Pt6Si5(001) (P21/m)/NaN3(01-12) (R-3m) interface
functional: ML-r2SCAN+rVV10
remark: this method failed a lab check
work of separation W_sep: 0.62 J/m2

Cmcm KCuO2(110) on R-3c Ga2O3(0001)
functional: ML-r2SCAN+rVV10
remark: this method failed a lab check
work of separation W_sep: 1.02 J/m2

MnPS3(001) (C2/m)/TbN(100) (Fm-3m) interface
functional: ML-r2SCAN+rVV10
remark: this method failed a lab check
work of separation W_sep: 0.50 J/m2

Co2B(101) (I4/mcm)/GaN(11-20) (P63mc) interface
functional: ML-r2SCAN+rVV10
remark: this method failed a lab check
work of separation W_sep: 2.45 J/m2

RuAl(110) (Pm-3m)/CaPtF6(11-20) (R-3) interface
functional: ML-r2SCAN+rVV10
remark: this method failed a lab check
work of separation W_sep: 2.08 J/m2

ZrH2(101) (I4/mmm)/Ba2ZnAs2(110) (Ibam) interface
functional: ML-r2SCAN+rVV10
remark: this method failed a lab check
work of separation W_sep: 0.67 J/m2

SrMg2Bi2(10-11) (P-3m1)/SiO2(001) (I-42d) interface
functional: ML-r2SCAN+rVV10
remark: this method failed a lab check
work of separation W_sep: 1.64 J/m2

TaN(100) (Fm-3m)/MgPd(110) (Pm-3m) interface
functional: ML-r2SCAN+rVV10
remark: this method failed a lab check
work of separation W_sep: 2.02 J/m2

Pd(100) (Fm-3m)/LaRu2(100) (Fd-3m) interface, fit 2
functional: ML-r2SCAN+rVV10
remark: this method failed a lab check
work of separation W_sep: 4.03 J/m2

BaMoO3(110) (Pm-3m)/LaAsTe(101) (Pnma) interface
functional: ML-r2SCAN+rVV10
remark: this method failed a lab check
work of separation W_sep: 0.94 J/m2

Pnnm CrB4(001) on Cmce P(010)
functional: ML-r2SCAN+rVV10
remark: this method failed a lab check
work of separation W_sep: 1.51 J/m2

Nb(110) (Im-3m)/PdP2O6(010) (Pmna) interface
functional: ML-r2SCAN+rVV10
remark: this method failed a lab check
work of separation W_sep: 2.36 J/m2

R-3 MgTiO3(10-14) on C2/m Lu2Si2O7(110)
functional: ML-r2SCAN+rVV10
remark: this method failed a lab check
work of separation W_sep: 1.50 J/m2

W2C(010) (Pbcn)/PdCoO2(01-15) (R-3m) interface
functional: ML-r2SCAN+rVV10
remark: this method failed a lab check
work of separation W_sep: 4.02 J/m2

Pnma MoGe2(001) on P-3m1 Co2AlSi2(11-20)
functional: ML-r2SCAN+rVV10
remark: this method failed a lab check
work of separation W_sep: 3.10 J/m2

Ni3Sn4(001) (C2/m)/ZnS(110) (F-43m) interface
functional: ML-r2SCAN+rVV10
remark: this method failed a lab check
work of separation W_sep: 0.75 J/m2